Estimates, from a fitted model

Each compound, then its ML-estimated band gap [eV]
Yb0.48Gd0.52Mg2Bi2: 0.12
Rb9LaGd6Br30: 4.44
Ca3InAgSe4S: 2.13
Ta2PdSe2O4: 0.82
NaLaGa4S8: 3.22
Tl2Se3: 1.08
KO8S2Tl: 3.50
HgAsSe3: 1.58
orthorhombic CsPb0.79Sn0.21I3 (#62): 1.52
GdFe0.95Al0.05O3: 2.27
hexagonal Al0.91In0.09N (#186): 5.03
Zn0.4Mg0.6Se: 3.52
LiCu3CrSe4: 1.07
Rb2CdGe3S8: 3.03
Cr2Ge0.01Si0.99O4: 3.24
AlCoS3 (R-3c): 1.26
CsSn0.31Ge0.69Br3: 2.21
monoclinic CaZn2Sb2O11 (#8): 3.55
Nb0.8V0.2S3: 1.12
Fe8Co3O15: 1.75
La4Ge3Se6O6: 2.46
H4PIO4: 5.40
Co0.8Al0.2O2: 1.25
BaDy1.6Ho0.4PdO5: 2.35